Estimates for ideal, clean interfaces

At the surrogate r2SCAN+rVV10 level, orthorhombic WP2(010) on orthorhombic Ca2Sn(001) (remark: this method failed a lab check: work of separation) shows a separation work of 1.56 J m-2. At the surrogate r2SCAN+rVV10 level, orthorhombic BaAg2(121) on cubic LaMg2(100) shows a separation work of 1.36 J m-2. At the surrogate r2SCAN+rVV10 level, Fm-3m Co(100) on I-42d SiO2(101) (remark: this method failed a lab check: work of separation) shows a separation work of 1.92 J m-2. At the surrogate r2SCAN+rVV10 level, rhombohedral RbSmS2(10-11) on cubic Rb2O(110) shows a separation work of 0.7 J m-2. According to surrogate r2SCAN+rVV10, R-3m B6As(10-11) on P-3m1 SrMg2N2(0001) has a separation work of 1.41 J m-2. At the surrogate r2SCAN+rVV10 level, rhombohedral Ga2O3(01-12) on tetragonal Pb2ZrTiO6(110) [perovskite (100)] shows a separation work of 1.29 J m-2. At the surrogate r2SCAN+rVV10 level, Pm-3m NbRh3(110) on I4/mmm MoSi2(110) shows a separation work of 4.8 J m-2. At the surrogate r2SCAN+rVV10 level, P-3m1 Ti2O(01-11) on Aem2 Ta3S2(010) shows a separation work of 1.46 J m-2. According to surrogate r2SCAN+rVV10, P-43m Cu3VS4(110) on P21/m ZrS3(001) has a separation work of 0.58 J m-2. According to surrogate r2SCAN+rVV10, rhombohedral LaCuO2(01-12) on tetragonal Sm2O2Te(103) has a separation work of 1.07 J m-2. According to surrogate r2SCAN+rVV10, Pbam Y4C5(010) on P6/mmm SrPd5(10-10) has a separation work of 3.34 J m-2. At the surrogate r2SCAN+rVV10 level, P-3m1 CaMg2Bi2(10-11) on Cmce BaSiN2(010) shows a separation work of 0.57 J m-2.